Surrogate-model predictions

## P63/mmc Zn(0001) on Pnma PtGe(001)
estimated r2SCAN+rVV10 results
work of separation: 1.73 J/m²

## Pm-3m YPt3(100) on Pa-3 PtP2(100)
estimated r2SCAN+rVV10 results
remark: this method failed a lab check: work of separation
work of separation: 3.49 J/m²